Estimates, from a fitted model

Columns: ML-estimated band gap [electronvolts]; ML-estimated Debye temperature θ_D [kelvins]
Cs2Na0.98Rb0.02InCl6: 4.84 194
Dy2TeO6: 4.12 414
Sm0.86Nd0.14N: 1.27 418
Mo2BaS2O11: 3.11 310
La3CuInS7: 2.35 272
AgSbSiSe4 (Pnma, no. 62): 1.66 169
Ca0.8Hg0.2In2S4: 2.27 256
Cd4YB3S4O6: 3.14 288